Machine-learning estimates, not calculations

NbIr3 (110) [Pm-3m]/Ni2Ge (100) [Pnma] interface by estimated r2SCAN+rVV10 -> W_sep 4.61 J/m2